Rough figures, taken from calculations and perturbed at random

crystal, space group, case, functional, remark, result
monoclinic HfO2, -, complex of a W_Hf substitution and a V_Hf vacancy, approximate HSE06, W_Hf–v_Hf(-4) may not be converged; W_Hf–v_Hf can rearrange into a lower defect; v_Hf(-4) may not be converged, binding energy of the complex formed via W_Hf(0) + v_Hf(-4) → W_Hf–v_Hf(-4) 0.35 eV
wurtzite GaN, -, zinc substituting for gallium beside indium in place of one gallium atom, approximate HSE06, -, binding energy at E_F = the valence band's top -0.01 eV
"Hf0.5Zr0.5O2 in hafnia's polar orthorhombic form, with Hf and Zr in alternate (001) planes", -, first-neighbour pair formed by the Zr vacancy and Ta on the Hf sublattice, approximate HSE06, Ta_Hf–v_Zr can rearrange into a lower defect, transition level above valence band (-1/-3) 1.83 eV
α-Al2O3, R-3c, substitutional Cl on the O site adjacent to C occupying one O site, approximate HSE06, C_O–Cl_O(+5) may not be converged; C_O–Cl_O(+4) may not be converged; the host may rearrange around C_O–Cl_O(+4); the host may rearrange around C_O–Cl_O(+5), transition level above valence band (+5/+4) 0.71 eV